Surrogate-model predictions

rhombohedral LaAlO3 (R-3c), Li substituting for Al adjacent to one Cl atom in place of a host O atom
functional: ML-HSE06
remark: shallow levels aren't counted
transition level above valence band (+1/-1): 0.94 eV

alpha-quartz GeO2 (P3121), potassium on the germanium site next to molybdenum replacing a germanium atom
functional: ML-estimated HSE06
remark: shallow levels aren't counted
transition level above valence band (+2/+1): 0.62 eV

rutile TiO2, substitutional In on the Ti site with the Zr-on-Ti substitution as its nearest neighbour
functional: ML-predicted HSE06
remark: shallow levels aren't counted
transition level above valence band (0/-1): 0.35 eV

rock-salt MgO, nearest-neighbour configuration of the Hf_Mg substitutional defect and Nb on the Mg sublattice
functional: estimated HSE06
remark: shallow levels aren't counted
transition level above valence band (0/-1): 6.38 eV

monoclinic HfO2 (P21/c), Cr atom at an interstitial site beside Si at a Hf site
functional: surrogate HSE06
remark: shallow levels aren't counted
ε(+2/+1) − E_V: 2.95 eV

Si2N2O (Cmc21), complex of Be on the Si site and a N atom occupying an O site
functional: estimated HSE06
remark: shallow levels aren't counted
transition level above valence band (-2/-3): 4.18 eV

monoclinic ZrO2 (P21/c), Li on the Zr sublattice immediately neighbouring the Sr-on-Zr substitution
functional: ML-HSE06
remark: shallow levels aren't counted
position of the -1/-3 level above the VBM: 1.66 eV

h-BN, Al_B-Cr_i complex
functional: estimated HSE06
remark: shallow levels aren't counted
ε(+1/0) − E_V: 2.83 eV

4H-SiC, zinc at a carbon site next to a missing silicon atom
functional: estimated HSE06
remark: shallow levels aren't counted
thermodynamic charge transition level (-2/-3) from the valence band: 3 eV

α-quartz SiO2 (P3221), Ga on the Si sublattice as a nearest neighbour of a single Ca atom replacing Si
functional: surrogate HSE06
remark: shallow levels aren't counted
+1/0 ionization level above the VBM: 0.99 eV

cubic diamond (C), N on the C site next to a Si_C substitution
functional: estimated HSE06
remark: shallow levels aren't counted
transition level above valence band (0/-1): 4.3 eV

β-Si3N4, Ba on Si's site next to Ca on Si's site
functional: ML-estimated HSE06
remark: shallow levels aren't counted
0/-1 charge-state transition energy above the VBM: 1.94 eV

silicon, 1NN complex of an interstitial Cu atom with the N interstitial
functional: surrogate HSE06
remark: shallow levels aren't counted
ε(+2/+1) above the valence band maximum: 0.01 eV

2H-AlN, Cr atom at an interstitial site beside a Mg_Al substitution
functional: ML-estimated HSE06
remark: shallow levels aren't counted
ε(+2/+1) above the valence band maximum: 0.85 eV

cubic GaAs, Ti on Ga's site next to a vacancy of As
functional: estimated HSE06
remark: shallow levels aren't counted
ε(0/-1) referenced to the valence band edge: 0.83 eV

bixbyite In2O3, Mg on In's site next to interstitial Li
functional: ML-predicted HSE06
remark: shallow levels aren't counted
+1/0 level, VBM-referenced: 0.37 eV